Surrogate-model predictions

Task: estimate the ML-r2SCAN+rVV10 result for a NbAu₂ (101̄0)/As₂Te₃ (001) junction (remark: this method failed a lab check: work of separation).
Answer: ideal work of separation 2.9 J/m2

Q: What does ML-r2SCAN+rVV10 give for a Sc₂C (101̄0)/LaTaO₄ (001) junction (remark: this method failed a lab check: work of separation)?
A: The ideal work of separation is 2.4 J/m2.

Q: What does ML-r2SCAN+rVV10 give for an AlGaN₂ (100) [wurtzite (11-20)]/ZnO (101̄0) junction?
A: The ideal work of separation is 2.1 J/m2.

Task: estimate the ML-r2SCAN+rVV10 result for Zr(0001) on B-ended MoB2(0001) (rhombohedral MoB2 structure) (remark: this method has passed no lab check, and failed one on pairs that react).
Answer: ideal work of separation 5.8 J/m2